Estimated by a model fitted to DFT

estimated r2SCAN+rVV10 gives Pnma LaBO3(011) on C2/c SrGa4O7(100) a work of separation of 1.8 J m⁻².
estimated r2SCAN+rVV10 predicts that neodymium oxysulfide (0001) grown on silver thioarsenate (010) has a work of separation of 0.6 J m⁻².
estimated r2SCAN+rVV10 gives Gd3BiO3(100) grown on gallium arsenide (110) a work of separation of 1.2 J m⁻².
estimated r2SCAN+rVV10 gives hexagonal molybdenum disulfide (0001) grown on ceria(111) a work of separation of 0.4 J m⁻².
estimated r2SCAN+rVV10 gives Mo3Ge(111) grown on Nb2Se(100) a work of separation of 2.8 J m⁻².
estimated r2SCAN+rVV10 gives Ru2B3(10-10) grown on copper indium diselenide (101) (remark: this method failed a lab check: work of separation) a work of separation of 1.7 J m⁻².
estimated r2SCAN+rVV10 gives cobalt disilicide (111) grown on gallium arsenate (0001) (remark: this method failed a lab check: work of separation) a work of separation of 1.2 J m⁻².
estimated r2SCAN+rVV10 predicts that Nb2AlC(0001) grown on PtCoO2(01-12) has a work of separation of 4.3 J m⁻².
estimated r2SCAN+rVV10 predicts that titanium disilicide (010) [Fddd] grown on lithium(111) has a work of separation of 2 J m⁻².
estimated r2SCAN+rVV10 gives Ce(111) on Ga2O3(100) (β-gallia structure) (remark: this method failed a lab check: a work of adhesion's change between two substrates) a work of separation of 1.5 J m⁻².
estimated r2SCAN+rVV10 gives hafnium disilicide (010) grown on Ba3GeO(010) (remark: this method failed a lab check: work of separation) a work of separation of 1.2 J m⁻².
estimated r2SCAN+rVV10 gives Mo3B2(110) grown on magnesium oxide (100) (remark: this method failed a lab check: work of separation) a work of separation of 1.3 J m⁻².
estimated r2SCAN+rVV10 gives Ce(001) on InTaO4(−111) (wolframite structure) (remark: this method failed a lab check: a work of adhesion's change between two substrates) a work of separation of 2.9 J m⁻².
estimated r2SCAN+rVV10 predicts that nickel antimonide (0001) grown on bismuth(0001) has a work of separation of 1.5 J m⁻².
estimated r2SCAN+rVV10 gives nickel disilicide (111) grown on RbAgO(110) (remark: this method failed a lab check: work of separation) a work of separation of 0.5 J m⁻².
estimated r2SCAN+rVV10 predicts that Ti9Se2(010) grown on cesium lead fluoride (110) (remark: this method failed a lab check: work of separation) has a work of separation of 1 J m⁻².
estimated r2SCAN+rVV10 predicts that platinum silicide (100) grown on cobalt digermanide (110) has a work of separation of 3.3 J m⁻².
estimated r2SCAN+rVV10 predicts that Pm-3m BaNbO3(100) on Pnma SrZrO3(010) (remark: this method failed a lab check: work of separation) has a work of separation of 2.9 J m⁻².
estimated r2SCAN+rVV10 predicts that Pm-3n V3Sn(100) on Pm-3m ScAl3(110) has a work of separation of 3 J m⁻².
estimated r2SCAN+rVV10 gives Pm-3m TbZn(110) on Pm-3m Ni3Ge(110) a work of separation of 4 J m⁻².
estimated r2SCAN+rVV10 predicts that tungsten disilicide (001) grown on SrGd2O4(001) (remark: this method failed a lab check: work of separation) has a work of separation of 1.7 J m⁻².
estimated r2SCAN+rVV10 predicts that lithium hydride (100) grown on potassium magnesium fluoride (110) has a work of separation of 0.4 J m⁻².
estimated r2SCAN+rVV10 gives dinickel germanide (100) grown on lutetium niobate (010) (remark: this method failed a lab check: work of separation) a work of separation of 1 J m⁻².
estimated r2SCAN+rVV10 gives YPt2(111) grown on copper(111) a work of separation of 3.1 J m⁻².